{"compound": "Cs6Li3Pa3Te4Se8", "space_group": "#2", "method": "ML-r²SCAN with spin–orbit coupling", "r2SCAN gap with the coupling [eV]": 0.96}
{"compound": "gallium trifluoride", "space_group": "#63", "method": "ML-r²SCAN with spin–orbit coupling", "r2SCAN gap with the coupling [eV]": 6.40}
{"compound": "Cs2AgPI6", "space_group": "Fm-3m", "method": "ML-r²SCAN with spin–orbit coupling", "r2SCAN gap with the coupling [eV]": 0.30}
{"compound": "CaGe2O5", "space_group": "#15", "method": "ML-r²SCAN with spin–orbit coupling", "r2SCAN gap with the coupling [eV]": 3.48}